Estimates, from a fitted model

Columns: ML-estimated highest phonon frequency ω_max [wavenumbers]; ML-estimated θ_D [K]; ML-estimated bulk modulus [gigapascals]
TiBiSbPbO6: 760 271 63
Rb2Na2YIBr6: 210 143 14
Rb25Gd3O18: 360 200 32
Li1.06Mn3Ni1.94O8: 680 530 150
Cs2NiC2: 1800 172 27
Mg4Ta2S9: 440 313 59
GaN0.9C0.1: 830 610 190
Cu2.73Ge0.27O4 (#227): 690 439 140